Estimates for ideal, clean interfaces

the fcc Co (111)/fluorite-type HgF2 (111) interface was studied in surrogate r2SCAN+rVV10 (remark: this method failed a lab check: work of separation), where its ideal work of separation (W_sep) equals 2.25 J/m^2.
P-6m2 NbN(10-10) on Fm-3m NiSi2(110) was studied in surrogate r2SCAN+rVV10, where its ideal work of separation (W_sep) equals 1.59 J/m^2.
Pmmn Cu3Ge(100) on P-3m1 Zr5Te6(10-11) was studied in surrogate r2SCAN+rVV10, where its ideal work of separation (W_sep) equals 1.01 J/m^2.
Within surrogate r2SCAN+rVV10, the tetragonal Nb4O5 (201)/tetragonal WSi2 (110) interface is found to have an ideal work of separation (W_sep) of 2.47 J/m^2.
Within surrogate r2SCAN+rVV10, the tetragonal TaO2 (101)/rhombohedral La4Ti3O12 (0001) interface (remark: this method failed a lab check: work of separation) is found to have an ideal work of separation (W_sep) of 1.43 J/m^2.
Within surrogate r2SCAN+rVV10, the bcc K (110)/triclinic Te3SeO8 (001) interface (remark: this method failed a lab check: work of separation) is found to have an ideal work of separation (W_sep) of 0.92 J/m^2.
the TaN (11-20) [P-62m]/cubic SrHg (110) interface was studied in surrogate r2SCAN+rVV10, where its ideal work of separation (W_sep) equals 1.75 J/m^2.
the hexagonal Hf (0001)/stannite Cu2CdGeTe4 (103) interface was studied in surrogate r2SCAN+rVV10 (remark: this method failed a lab check: work of separation), where its ideal work of separation (W_sep) equals 2.7 J/m^2.
Within surrogate r2SCAN+rVV10, the hexagonal LiPd (10-11)/orthorhombic BaCu2Se2 (001) interface (remark: this method failed a lab check: work of separation) is found to have an ideal work of separation (W_sep) of 2.19 J/m^2.
Within surrogate r2SCAN+rVV10, the Cu (001)–TiAl-terminated antiperovskite-structured Ti3AlC (111) interface (remark: this method has passed no lab check, and failed one on pairs that react) is found to have a separation work of 3.79 J/m^2.
the B2 YAg (110)/body-centered tetragonal In (110) interface was studied in surrogate r2SCAN+rVV10, where its ideal work of separation (W_sep) equals 1.93 J/m^2.
C2/m TaAs2(20-1) on P63/m PrBr3(10-10) was studied in surrogate r2SCAN+rVV10 (remark: this method failed a lab check: work of separation), where its ideal work of separation (W_sep) equals 0.29 J/m^2.
Sr(111) on LaPO4(001) (monazite structure) was studied in surrogate r2SCAN+rVV10 (remark: this method failed a lab check: a work of adhesion's change between two substrates), where its separation work equals 0.88 J/m^2.
Within surrogate r2SCAN+rVV10, the tetragonal WB (001)/tetragonal PtS (101) interface (remark: this method failed a lab check: work of separation) is found to have an ideal work of separation (W_sep) of 1.96 J/m^2.
the trigonal CaZn2As2 (10-11)/trigonal CaMg2Sb2 (0001) interface was studied in surrogate r2SCAN+rVV10, where its ideal work of separation (W_sep) equals 0.8 J/m^2.
the orthorhombic CuTe (001)/cubic ZnS (110) interface was studied in surrogate r2SCAN+rVV10 (remark: this method failed a lab check: work of separation), where its ideal work of separation (W_sep) equals 0.27 J/m^2.
the cubic HfRu (110)/orthorhombic ZrSi (010) interface was studied in surrogate r2SCAN+rVV10, where its ideal work of separation (W_sep) equals 3.52 J/m^2.
Within surrogate r2SCAN+rVV10, the Ir (001)–orthorhombic perovskite-structured CaTiO3 (100) interface (remark: this method failed a lab check: a work of adhesion's change between two substrates) is found to have a separation work of 1.7 J/m^2.
Cu(111) on NaCl(110) (rock salt structure) was studied in surrogate r2SCAN+rVV10 (remark: this method failed a lab check: a work of adhesion's change between two substrates), where its separation work equals 0.56 J/m^2.
Fddd Ag2SO4(001) on Fm-3m Na2Te(111) was studied in surrogate r2SCAN+rVV10, where its ideal work of separation (W_sep) equals 0.65 J/m^2.
the cubic SrMg (110)/orthorhombic BaZnF4 (010) interface was studied in surrogate r2SCAN+rVV10 (remark: this method failed a lab check: work of separation), where its ideal work of separation (W_sep) equals 0.8 J/m^2.
Within surrogate r2SCAN+rVV10, Pm-3m TiTc(100) on P21 HfZrO4(001) [ferroelectric hafnia (100)] (remark: this method failed a lab check: work of separation) is found to have an ideal work of separation (W_sep) of 2.08 J/m^2.
the hexagonal TaSi2 (10-10)/cubic CoGa (110) interface was studied in surrogate r2SCAN+rVV10, where its ideal work of separation (W_sep) equals 3.17 J/m^2.
Within surrogate r2SCAN+rVV10, Pm-3m LaZn(100) on Cmcm TiSi2(010) is found to have an ideal work of separation (W_sep) of 2.93 J/m^2.
the cubic ZrIr3 (111)/rhombohedral Ba2PCl (0001) interface was studied in surrogate r2SCAN+rVV10 (remark: this method failed a lab check: work of separation), where its ideal work of separation (W_sep) equals 0.75 J/m^2.
the tetragonal ZnF2 (110)/orthorhombic CaH2 (001) interface was studied in surrogate r2SCAN+rVV10, where its ideal work of separation (W_sep) equals 1.06 J/m^2.
the Y (0001)–B-terminated CuAl2-structured Mo2B (001) interface was studied in surrogate r2SCAN+rVV10 (remark: this method has passed no lab check, and failed one on pairs that react), where its separation work equals 3.55 J/m^2.
the orthorhombic Gd3NbO7 (010)/orthorhombic perovskite NaMgF3 (101) interface was studied in surrogate r2SCAN+rVV10, where its ideal work of separation (W_sep) equals 1.16 J/m^2.
Within surrogate r2SCAN+rVV10, the monoclinic TaS3 (10-2)/orthorhombic Li2PdO2 (011) interface (remark: this method failed a lab check: work of separation) is found to have an ideal work of separation (W_sep) of 0.29 J/m^2.
the orthorhombic Cr3C2 (001)/tetragonal SrS2 (001) interface was studied in surrogate r2SCAN+rVV10 (remark: this method failed a lab check: work of separation), where its ideal work of separation (W_sep) equals 3.12 J/m^2.
Within surrogate r2SCAN+rVV10, the bcc V (110)/hexagonal InN (11-20) interface (remark: this method failed a lab check: work of separation) is found to have an ideal work of separation (W_sep) of 4.26 J/m^2.
Within surrogate r2SCAN+rVV10, the sulvanite-type Cu3VSe4 (100)/cubic GaAs (100) interface is found to have an ideal work of separation (W_sep) of 1.02 J/m^2.